Machine-learning estimates, not calculations

According to ML-predicted HSE06, a single Mn interstitial paired with an extra Be atom between lattice sites at nearest-neighbour distance in beta-Ga2O3 has a binding energy of the complex formed via Be_i(+2) + Mn_i(+2) → Be_i–Mn_i(+4) of -1.14 eV.
At the surrogate HSE06 level, gallium at a silicon site next to selenium replacing a silicon atom in silicon shows a binding energy of the 0 complex of 0.99 eV.
According to ML-estimated HSE06, Te at a site normally held by C directly beside an extra Be atom between lattice sites in 4H-SiC has an association energy for Te_C(+2) + Be_i(0) → Te_C–Be_i(+2) of 0.57 eV.
According to surrogate r2SCAN, O-site C with an adjacent O vacancy in charge state 0 in In2O3 in Ia-3 (bixbyite) has a migration enthalpy of 1.98 eV.
At the ML-estimated HSE06 level, the +2 state of diffusing Mo interstitials in quartz-type GeO2 shows an activation energy for migration of 1.15 eV.
At the estimated r2SCAN level, the N_P–V_P complex in charge state +3 in zinc-blende GaP shows an energy barrier for diffusion (excluding formation) of 2.2 eV.
At the ML-estimated HSE06 level, the La_Hf-Te_O pair in polar orthorhombic HfO2 shows a binding energy for all-neutral constituents of 1.69 eV.
At the estimated HSE06 level, substitutional Sn on the Zr site and Mg at a site normally held by Zr on neighbouring sites in monoclinic ZrO2 (remark: shallow levels aren't counted) shows a ε(+1/0) above the valence band maximum of 0.67 eV.
At the ML-predicted r2SCAN level, migration of interstitial N in SiO2 in P3221 (α-quartz, charge 0) shows a migration barrier of 1.33 eV.
According to surrogate HSE06, Mo in interstitial configuration with charge +2 in Ge in Fd-3m (diamond-cubic) has a migration barrier of 1.14 eV.
According to ML-HSE06, one K atom in an interstitial position immediately neighbouring an extra Cl atom between lattice sites in θ-Al2O3 has a binding energy (positive if they attract) (Cl_i(-1) + K_i(+1) → Cl_i–K_i(0)) of 1.04 eV.
At the ML-HSE06 level, Pd on C's site next to Sn on C's site in cubic diamond (C) (remark: shallow levels aren't counted) shows a +1/0 transition level relative to the CBM (downward) of 3.84 eV.